AgAlTeSe [Cc], at 300 K
functional: ML-r²SCAN+rVV10
lattice part of the thermal conductivity along c: 0.99 W/mK

Be$_{6}$Mg$_{6}$Te$_{2}$Se$_{5}$O$_{5}$ [#12], T/K = 300
functional: ML-r²SCAN
lattice part of the thermal conductivity along c: 3.9 W/mK

Ca8HfTi7W8O48 [P2], at 300 K
functional: ML-r²SCAN
lattice part of the thermal conductivity along c: 2.44 W/mK

IrAuS3 [Pnma], at 300 K
functional: ML-r²SCAN
lattice part of the thermal conductivity along c: 13.5 W/mK

HoPS4 [I41/acd], at 300 K
functional: ML-r²SCAN
lattice part of the thermal conductivity along c: 1.56 W/mK

ZrNiSeO$_{6}$ [#163], T/K = 300
functional: ML-r²SCAN+U
lattice part of the thermal conductivity along c: 4.1 W/mK

cadmium dichloride (CdCl$_{2}$) [#137], T/K = 300
functional: ML-r²SCAN+rVV10
lattice part of the thermal conductivity along c: 0.63 W/mK

ZnSr$_{2}$P$_{2}$ [#36], T/K = 300
functional: ML-r²SCAN+rVV10
lattice part of the thermal conductivity along c: 1.34 W/mK

AlAgNa$_{2}$As$_{2}$ [#64], T/K = 300
functional: ML-r²SCAN
lattice part of the thermal conductivity along c: 1.16 W/mK

Ba6Pa4Nb6Hg4O35 [P21], at 300 K
functional: ML-r²SCAN
lattice part of the thermal conductivity along c: 1.01 W/mK

SnMgAs$_{2}$ [#122], T/K = 300
functional: ML-r²SCAN+rVV10
lattice part of the thermal conductivity along c: 13.0 W/mK

Na2CdSiSe2S2 [C2], at 300 K
functional: ML-r²SCAN
lattice part of the thermal conductivity along c: 0.85 W/mK

GeS2 [P-3m1], at 300 K
functional: ML-r²SCAN+rVV10
lattice part of the thermal conductivity along c: 1.88 W/mK

Am$_{4}$OF$_{6}$ [#186], T/K = 300
functional: ML-r²SCAN+rVV10
lattice part of the thermal conductivity along c: 1.62 W/mK

Ni$_{2}$Se$_{3}$O$_{8}$ [#15], T/K = 300
functional: ML-r²SCAN
lattice part of the thermal conductivity along c: 3.9 W/mK

Si$_{2}$SrO$_{5}$ [#62], T/K = 300
functional: ML-r²SCAN
lattice part of the thermal conductivity along c: 2.32 W/mK

BP [P63mc], at 300 K
functional: ML-r²SCAN
lattice part of the thermal conductivity along c: 180 W/mK

Mn$_{3}$BaS$_{4}$ [#5], T/K = 300
functional: ML-r²SCAN+rVV10
lattice part of the thermal conductivity along c: 1.20 W/mK

TaNiBiS$_{6}$ [#102], T/K = 300
functional: ML-r²SCAN+U
lattice part of the thermal conductivity along c: 2.23 W/mK

Sr$_{2}$CrB$_{3}$O$_{9}$ [#159], T/K = 300
functional: ML-r²SCAN
lattice part of the thermal conductivity along c: 2.09 W/mK

RhHo$_{2}$F$_{6}$ [#58], T/K = 300
functional: ML-r²SCAN
lattice part of the thermal conductivity along c: 3.7 W/mK

AgInTe$_{2}$O$_{8}$ [#12], T/K = 300
functional: ML-r²SCAN+U
lattice part of the thermal conductivity along c: 1.38 W/mK

Ba$_{2}$MgC$_{3}$O$_{9}$ [#159], T/K = 300
functional: ML-r²SCAN
lattice part of the thermal conductivity along c: 1.49 W/mK

RbNaSiRuSeO7 [P-3m1], at 300 K
functional: ML-r²SCAN
lattice part of the thermal conductivity along c: 1.09 W/mK

Ba3MgIrO6 [R-3c], at 300 K
functional: ML-r²SCAN
lattice part of the thermal conductivity along c: 4.8 W/mK

Sn$_{2}$Cd$_{2}$SbN$_{3}$ [#4], T/K = 300
functional: ML-r²SCAN+rVV10
lattice part of the thermal conductivity along c: 5.4 W/mK

CaAl2Se4 [P4/nbm], at 300 K
functional: ML-r²SCAN+rVV10
lattice part of the thermal conductivity along c: 3.55 W/mK

Ca$_{2}$Se$_{3}$O$_{8}$ [#2], T/K = 300
functional: ML-r²SCAN+U
lattice part of the thermal conductivity along c: 1.55 W/mK

chalcopyrite SnMgP$_{2}$, T/K = 300
functional: ML-r²SCAN+rVV10
lattice part of the thermal conductivity along c: 19.4 W/mK

silver metatitanate (Ag$_{2}$TiO$_{3}$) [#193], T/K = 300
functional: ML-r²SCAN+U
lattice part of the thermal conductivity along c: 5.9 W/mK

magnesium metasilicate (MgSiO$_{3}$) [#2], T/K = 300
functional: ML-r²SCAN+U
lattice part of the thermal conductivity along c: 7.4 W/mK

TiCrCdO$_{6}$ [#2], T/K = 300
functional: ML-r²SCAN
lattice part of the thermal conductivity along c: 2.00 W/mK